These calculated values have been blurred a little, so none is exact

formula; space group; case; functional; remark; result
monoclinic zirconia; P2_1/c, no. 14; H_i-Si_Zr pair; approximate HSE06; -; binding energy (Fermi level at the host's own trapped hole's level, energy cost of separating the pair) 0.03 eV
2H-molybdenum disulfide; -; V_Mo-Cl_S pair; approximate HSE06; -; binding energy ((Cl_S–V_Mo) (q = -2) formed from Cl_S (q = 0) + V_Mo (q = -2), energy cost of separating the pair) 2.25 eV
HfO2; Pca21; C on O's site next to Mg on Hf's site; approximate HSE06; the host may rearrange around Mg_Hf(0); binding energy (neutral pair from neutral constituents, energy cost of separating the pair) 5.32 eV
corundum (alumina); -; Cu_i-N_O pair; approximate HSE06; -; binding energy (neutral pair from neutral constituents, energy cost of separating the pair) 5.76 eV
hexagonal La2O3; P-3m1; N on O's site next to N on O's site; approximate HSE06; "the host may rearrange around N_O–N_O(+8); N_O–N_O(+8) may not be converged; N_O(+4) may not be converged; a level of N_O–N_O may be missing"; binding energy ((N_O–N_O) (q = +8) formed from N_O (q = +4) + N_O (q = +4), energy cost of separating the pair) -1.19 eV
β-gallium oxide; C2/m, no. 12; N_O-Hf_Ga pair; approximate HSE06; -; binding energy ((Hf_Ga–N_O) (q = +3) formed from Hf_Ga (q = +1) + N_O (q = +2), energy cost of separating the pair) -1.16 eV
rutile TiO2; P42/mnm; Mg on Ti's site next to a vacancy of O; approximate HSE06; sensitive to the host's soft mode; binding energy (neutral pair from neutral constituents, energy cost of separating the pair) 5.07 eV
zinc blende gallium arsenide; -; Sn_Ga-Cu_Ga pair; approximate HSE06; -; binding energy ((Cu_Ga–Sn_Ga) (q = -1) formed from Cu_Ga (q = -2) + Sn_Ga (q = +1), energy cost of separating the pair) 0.68 eV